Approximate values from a learned model for possibly hypothetical materials:

Mo53Ta28Au19 glass was studied in ML-DFT-r2SCAN (remark: a learned potential made the glass), where its density equals 13.57 g/cm³.
Within ML-r²SCAN+rVV10, amorphous (ZnO)0.439(In2O3)0.194(HfO2)0.271(Ga2O3)0.097 (remark: a learned potential made the glass) is found to have a density of 6.90 g/cm³.